Estimated by a model fitted to DFT

Q: What does surrogate HSE06 give for the potassium–vacancy complex (K$_{La}$–V$_{O}$) in hexagonal lanthanum oxide?
A: The binding energy E$_{b}$ (positive = bound) for (K$_{La}$–V$_{O}$)$^{2-}$ from K$_{La}^{2-}$ + V$_{O}^{0}$ is 0.07 eV.

Task: estimate the ML-predicted HSE06 result for a fluorine-on-oxygen substitution next to a vanadium interstitial in hexagonal germanium dioxide.
Answer: binding energy E$_{b}$ (positive = bound) for neutral defects 2.81 eV

Q: What does ML-estimated HSE06 give for the iodine–nitrogen complex (I$_{O}$–N$_{O}$) in monoclinic zirconia (remark: shallow levels aren't counted)?
A: The (0/2+) level's depth below the conduction band minimum is 3.25 eV.

Task: estimate the estimated HSE06 result for Te on O's site next to interstitial Fe in beta-Ga2O3 (C2/m) (remark: shallow levels aren't counted).
Answer: (+/2+) level relative to the valence band maximum 2.2 eV

Q: What does ML-HSE06 give for Se on C's site next to Te on Si's site in 4H-SiC (P63mc)?
A: The binding energy E$_{b}$ (positive = bound) for (Se$_{C}$–Te$_{Si}$)$^{4+}$ from Se$_{C}^{2+}$ + Te$_{Si}^{2+}$ is -2.3 eV.

Q: What does estimated HSE06 give for Na on Si's site next to a vacancy of Si in β-Si3N4 (P63/m)?
A: The binding energy E$_{b}$ (positive = bound) for (Na$_{Si}$–V$_{Si}$)$^{7-}$ from Na$_{Si}^{3-}$ + V$_{Si}^{4-}$ is -2.83 eV.

Q: What does ML-estimated HSE06 give for interstitial titanium diffusion in diamond-cubic germanium (q = 0)?
A: The migration barrier is 1.11 eV.

Task: estimate the estimated r2SCAN result for Ba migration by the vacancy mechanism in GaSb (F-43m) (zinc-blende, on Ga's site, paired with a vacancy of Ga, charge -4).
Answer: migration barrier 2.26 eV